Machine-learning estimates, not calculations

Crystal & System & Method & Energy barrier for diffusion (excluding formation) [eV] \\
\hline
GaSb & La_Ga–V_Ga pair in charge state +3, zinc-blende & estimated HSE06 & 2.16 \\